BaCo2F6 in P-31m by ML-r2SCAN+U and HSE06 -> electronic dielectric constant 2.17
CuAgO3 in C2/m by ML-HSE06, on the structure from r2SCANh -> ε_∞ (HSE06) 10.9
Ga7AlO12 in P-1 by ML-HSE06 -> electronic dielectric constant 3.49
Nd3VAs2O12 in I41/a by ML-r2SCAN -> electronic dielectric constant 4.18
C18H4N2O4 in P21/c by ML-r2SCAN -> clamped-ion permittivity ε_∞ computed with the r2SCAN functional 4.13
SrTm2O4 in Pnma by ML-r2SCAN -> clamped-ion permittivity ε_∞ computed with the r2SCAN functional 3.86
Cs3Fe2S4 in Pnma by ML-r2SCAN and r2SCAN+rVV10 -> electronic dielectric constant 4.63
KBeAl2B5O12 in C2221 by ML-r2SCAN -> electronic dielectric constant 2.39
Ra2ZnN2 in I4/mmm by ML-r2SCAN -> electronic dielectric constant 6.52
ScPS3 in I-42m by ML-r2SCAN and r2SCAN+rVV10 -> electronic dielectric constant 6.44
MnFePb2O6 in P1 by ML-r2SCAN+U and HSE06 -> electronic dielectric constant 6.95
Mn3Sb4(P2H4)2(OH)2S8 in P-1 by ML-r2SCAN+rVV10 and PBEsol+U -> electronic dielectric constant 6.46
MnNbCd4Ga3Si3O19 in Cm by ML-r2SCAN -> electronic dielectric constant 4.11
Ba5Fe6S14 in P1 by ML-r2SCAN -> clamped-ion permittivity ε_∞ computed with the r2SCAN functional 6.87
Al3GaSb4 in P-43m by ML-r2SCAN -> clamped-ion permittivity ε_∞ computed with the r2SCAN functional 11.5
MnInAlS4 in Imma by ML-HSE06 -> electronic dielectric constant 6.05